{"formula": "Rb2GeW3O12(100) surface", "sg": "No. 212", "xc": "ML-DFT (r2SCAN)", "surface energy [J m-2]": 0.81}
{"formula": "LuBr3", "sg": "P-31m", "case": "(10-10) surface", "xc": "ML-DFT (r2SCAN)", "surface energy [J m-2]": 0.06}